Task: estimate the ML-r²SCAN result for the (001) surface of Rb2Li2ThO4 [C2/m].
Answer: surface energy 0.33 J/m²